Estimated by a model fitted to DFT

{"formula": "R-3m B6As (10-11) covered by I4/m Ba2CaWO6 (112)", "xc": "ML-estimated r2SCAN+rVV10", "work of separation [J/m2]": 2.27}
{"formula": "P63/mmc InGaO3 (0001) covered by Pm-3m CsAu (110)", "xc": "ML-estimated r2SCAN+rVV10", "work of separation [J/m2]": 0.65}